Estimates from a network trained on simulations for real and hypothetical materials (not calculations)

crystal, symmetry, method, electronic polarizability [Å³ per formula unit]
RbBaPS4, Pnma, ML-HSE06, 22.4
Mo2CaO4, "Fd-3m, cubic", ML-HSE06, 11.9
NbCoLaCaO6, "Pc, monoclinic", ML-r2SCAN+U and HSE06, 16.1
yttrium bromide, "P63/m, hexagonal", ML-HSE06, 13.7
strontium thioaluminate, "Fddd, orthorhombic", ML-HSE06, 20.4
lanthanum oxide, "P21/m, monoclinic", ML-HSE06, 10.4
Ca4Na4As3PO16, "I-4, tetragonal", ML-r2SCAN, 32.4
Co3NiCaO8, "R-3m, rhombohedral", ML-r2SCAN+U and HSE06, 23.0
Mg4P6ON12, "I-43m, cubic", ML-HSE06, 28.8
Sn2Ca4Se3S3, "P1, triclinic", ML-HSE06, 48.5
Mg3ZrV2O9, P-1, ML-HSE06, 19.3
Fe7CoSi4O16, "Pc, monoclinic", ML-r2SCAN+U and HSE06, 31.4
CsCa4La5Ta2O17, P21/m, ML-HSE06, 46.9
KY(SeS3)Cl2, P-1, ML-r2SCAN, 26.1
CaBa4F10, "I4/m, tetragonal", ML-HSE06, 19.1
V3Ti2Li4O10, "P-1, triclinic", ML-HSE06, 26.0
CrY2TeO8, "Cmmm, orthorhombic", ML-HSE06, 18.8
In2Ba2Si4O13, "C2/c, monoclinic", ML-r2SCAN and HSE06, 26.4
zinc bromide, "I-42d, tetragonal", ML-HSE06, 8.8
calcium gallate, "Pcc2, orthorhombic", ML-HSE06, 9.2
ErAl3La4O12, "R32, rhombohedral", ML-HSE06, 30.0
Cd2ZnS3, Cmc21, ML-r2SCAN, 19.6
Cu3FeF12, "P63/mmc, hexagonal", ML-r2SCAN and HSE06, 24.2
CoSeI2, "P-1, triclinic", ML-r2SCAN and r2SCAN+rVV10, 19.4